Learned estimates of DFT results for known or invented materials:

Q: What does ML-HSE06 give for Cs2GeMgO4 (#7)?
A: The estimated band gap is 5.40 eV.

Q: What does ML-HSE06 give for BGa7Nb8O32 (#8)?
A: The estimated band gap is 4.95 eV.

Task: estimate the ML-HSE06 result for AsHfLiO (#123).
Answer: estimated band gap 0.00 eV

Q: What does ML-HSE06 give for O20Sb12Ti (#5)?
A: The estimated band gap is 3.62 eV.